Estimated by a model fitted to DFT

* bixbyite In2O3 in Ia-3, Mg on In's site next to Ni on In's site: ML-estimated hybrid DFT (HSE06) (remark: shallow levels aren't counted) (0/+) level relative to the valence band maximum 0.73 eV